Output of a DFT surrogate for known or invented materials (not first-principles results).

We ran ML-r²SCAN+rVV10 on CsAuS (cesium gold sulfide) (No. 63) and found that its mean electron mass is 0.46 electron masses.
When Ti₅MgAl₃ intermetallic (No. 193) is calculated with ML-DFT (r2SCAN), the plasma frequency is 2.29 eV.
We ran ML-RPBE on the (011̄5) surface plane of Hf₄Zr₂Ta₂Fe intermetallic (No. 166) and found that its adsorption energy of H by RPBE is -0.95 eV.
We ran ML-DFT (r2SCAN) on ZrAl₁₄Cu₂Pd₃ intermetallic (No. 6) and found that its plasma frequency is 3.90 eV.
When a Ge/Zn₀.₈₁₂₅Mg₀.₁₈₇₅S₀.₃₇₅Se₀.₆₂₅ heterostructure, pseudomorphic on GaAs(001) is calculated with ML-HSE06+SOC (remark: this method failed a lab check), the hole barrier from the first layer into the second is 1.83 eV.
We ran ML-r²SCAN with HSE06 band edges on a Te-on-P substitution in Be₂SnSiP₄ (No. 82) (remark: further charges may be stable) and found that its transition level above valence band (+1/0) is 1.49 eV.
We ran ML-r²SCAN+rVV10 on the (001) surface of YHfBi (I4/mmm) and found that its surface energy is 0.88 J/m².
When SrAsF₅ (No. 15) is calculated with ML-hybrid DFT (HSE06), the predicted band gap is 6.74 eV.
When B in Au at 800 K is calculated with ML-DFT (r2SCAN), the free energy of segregation to grain boundaries is -0.22 eV.
When Fd-3m LiZn(100) on Pm-3m CsPbCl3(100) is calculated with ML-r²SCAN+rVV10 with HSE06 band edges (remark: this method failed a lab check), the electron barrier is 0.08 eV.
When the (010) surface of BaNdAlO4 (P212121) (from the bulk band edges) is calculated with ML-hybrid DFT (HSE06) (remark: 4f levels left out), the ionization potential is 5.92 eV.
We ran ML-DFT (r2SCAN) on Th2CoRu (P21/m) and found that its resistivity at 300 K is 28.6 μΩ cm.
When a neutral vacant O site in Pt₃RhO₆ (platinum rhodium oxide) (No. 166) (O-rich) is calculated with ML-DFT (r2SCAN), the defect formation energy is 2.29 eV.
When the (100) surface plane of tristrontium aluminate (No. 139) (from the bulk band edges) is calculated with ML-DFT (r2SCAN), the ionization potential is 4.07 eV.
We ran ML-r²SCAN+rVV10 on Cu₃AgHg₂Ge₂Te₆S₂ (No. 1) and found that its shear modulus is 19.8 GPa.
We ran ML-DFT (r2SCAN) on the (0001) surface plane of Al₅N₄ (aluminum nitride) (No. 164) and found that its work function is 3.92 eV.
When a neutral vacant Se site in Ba₂CdSe₃ (barium cadmium selenide) (No. 62) (Se-rich) is calculated with ML-r²SCAN+rVV10, the defect formation energy is 3.07 eV.
We ran ML-DFT (r2SCAN) on the (101̄) surface plane of PbTiO₄ (lead titanium oxide) (No. 13) and found that its surface energy is 1.04 J/m².
We ran ML-DFT (r2SCAN) on a neutral Sr vacancy in SrLa2PtO6 (P21/c) (Sr-rich) and found that its defect formation energy is 6.56 eV.
When Sr₂CoN (strontium cobalt nitride) (No. 140) is calculated with ML-r²SCAN, from the Fermi surface, the mean plasma frequency is 1.66 eV.
We ran ML-r²SCAN+U and HSE06 on Bi₂CuFeO₆ (bismuth copper iron oxide) (No. 148) and found that its static permittivity is 53.2.
We ran ML-DFT (r2SCAN) on the (20-21) surface of KAl4Cu (P-6m2) and found that its surface energy is 0.67 J/m².
When Pnma TiSi(210) on Fdd2 TiP2S6(110) is calculated with ML-r²SCAN+rVV10 with HSE06 band edges (remark: this method failed a lab check), the electron barrier is 0.48 eV.
When perovskite terbium orthochromite is calculated with ML-hybrid DFT (HSE06), the electronic permittivity is 4.66.
When LaRh₃Sb (lanthanum rhodium antimonide) (No. 63) is calculated with ML-DFT (r2SCAN), the energy of formation is -0.69 eV per atom.
When ZrSi₂(021)/Sb₂TeSe₂(0001) is calculated with ML-r²SCAN+rVV10 with HSE06 band edges (remark: this method failed a lab check), the electron barrier is -0.08 eV.
When Ti₆AuIr₅ intermetallic (No. 65) is calculated with ML-DFT (r2SCAN), the plasma frequency is 4.41 eV.
We ran ML-hybrid DFT (HSE06) on N16H10 (P21/c) and found that its predicted band gap is 5.84 eV.
We ran ML-r²SCAN+rVV10 with HSE06 band edges on the SrCaSn(100)/CaPdF₆(112̄0) interface and found that its valence offset (film less substrate) is 3.42 eV.
We ran ML-r²SCAN with HSE06 band edges on an I-on-O substitution in dizinc titanate (No. 65) (remark: further charges may be stable) and found that its transition level above valence band (+1/0) is 3.03 eV.
We ran ML-r²SCAN+rVV10 with HSE06 band edges on Zr(101̄1)/CdTe(110) (remark: this method failed a lab check) and found that its electron barrier is -0.04 eV.
We ran ML-DFT (r2SCAN) on BaAlTaOxNy glass (Ba:Al:Ta = 70:26:4, O:N = 42:58) (remark: a learned potential made the glass) and found that its static dielectric constant is 17.9.